Formula  Method  Remark  Electron barrier [eV]
monolayer Bi2Se3 on Pb(100)  ML-r2SCAN+rVV10 with HSE06 band edges  this method failed a lab check  -0.82
indium monoselenide monolayer in contact with titanium diselenide  ML-r2SCAN+rVV10 with HSE06 band edges  this method failed a lab check  1.34
monolayer MoS2 on W(110)  ML-r2SCAN+rVV10 with HSE06 band edges  this method failed a lab check  0.79
hafnium disulfide monolayer in contact with cadmium(10-10)  ML-r2SCAN+rVV10 with HSE06 band edges  this method failed a lab check  0.25
tungsten diselenide monolayer in contact with iridium oxide (110)  ML-r2SCAN+rVV10 with HSE06 band edges  this method failed a lab check  1.75
monolayer ZrSe3 on Mg(0001)  ML-r2SCAN+rVV10 with HSE06 band edges  this method failed a lab check  0.15
bismuth selenide monolayer in contact with tantalum(110)  ML-r2SCAN+rVV10 with HSE06 band edges  this method failed a lab check  -0.37
WSi2N4 monolayer in contact with tantalum nitride (100)  ML-r2SCAN+rVV10 with HSE06 band edges  this method failed a lab check  0.09
WSSe monolayer (Se side down) in contact with titanium disulfide  ML-r2SCAN+rVV10 with HSE06 band edges  this method failed a lab check  2.02
lead iodide monolayer in contact with rhenium(0001)  ML-r2SCAN+rVV10 with HSE06 band edges  this method failed a lab check  -0.09
lead iodide monolayer in contact with Ti3C2Cl2  ML-r2SCAN+rVV10 with HSE06 band edges  this method failed a lab check  0.38
molybdenum diselenide monolayer in contact with nickel(110)  ML-r2SCAN+rVV10 with HSE06 band edges  this method failed a lab check  0.78
tin monoxide monolayer in contact with PdBi2  ML-r2SCAN+rVV10 with HSE06 band edges  this method failed a lab check  1.54
hafnium diselenide monolayer in contact with chromium(100)  ML-r2SCAN+rVV10 with HSE06 band edges  this method failed a lab check  0.33
germanium selenide monolayer in contact with graphite  ML-r2SCAN+rVV10 with HSE06 band edges  this method failed a lab check  1.40
tin disulfide monolayer in contact with zirconium nitride (100)  ML-r2SCAN+rVV10 with HSE06 band edges  this method failed a lab check  0.18
gallium telluride monolayer in contact with ruthenium aluminide (110)  ML-r2SCAN+rVV10 with HSE06 band edges  this method failed a lab check  0.79
phosphorene monolayer in contact with ruthenium(0001)  ML-r2SCAN+rVV10 with HSE06 band edges  this method failed a lab check  0.51
bismuth selenide monolayer in contact with PdBi2  ML-r2SCAN+rVV10 with HSE06 band edges  this method failed a lab check  -0.83
monolayer WSi2N4 on TaN(110)  ML-r2SCAN+rVV10 with HSE06 band edges  this method failed a lab check  0.46
zirconium triselenide monolayer in contact with 1T-TaS2  ML-r2SCAN+rVV10 with HSE06 band edges  this method failed a lab check  0.64
molybdenum disulfide monolayer in contact with zirconium carbide (100)  ML-r2SCAN+rVV10 with HSE06 band edges  this method failed a lab check  0.17
monolayer ZrNCl on RhTe2  ML-r2SCAN+rVV10 with HSE06 band edges  this method failed a lab check  0.50
platinum diselenide monolayer in contact with titanium diselenide  ML-r2SCAN+rVV10 with HSE06 band edges  this method failed a lab check  1.24
monolayer MoSi2N4 on Nb2CS2  ML-r2SCAN+rVV10 with HSE06 band edges  this method failed a lab check  1.90
tin selenide monolayer in contact with zinc(0001)  ML-r2SCAN+rVV10 with HSE06 band edges  this method failed a lab check  0.70
titanium trisulfide monolayer in contact with nickel ditelluride  ML-r2SCAN+rVV10 with HSE06 band edges  this method failed a lab check  0.31
bismuth oxybromide monolayer in contact with graphite  ML-r2SCAN+rVV10 with HSE06 band edges  this method failed a lab check  -0.17
WSi2N4 monolayer in contact with chromium(110)  ML-r2SCAN+rVV10 with HSE06 band edges  this method failed a lab check  0.43
monolayer MoSi2N4 on NiSi2(110)  ML-r2SCAN+rVV10 with HSE06 band edges  this method failed a lab check  0.93
tin diselenide monolayer in contact with molybdenum(100)  ML-r2SCAN+rVV10 with HSE06 band edges  this method failed a lab check  0.29
MoSSe monolayer (Se side down) in contact with vanadium(110)  ML-r2SCAN+rVV10 with HSE06 band edges  this method failed a lab check  0.97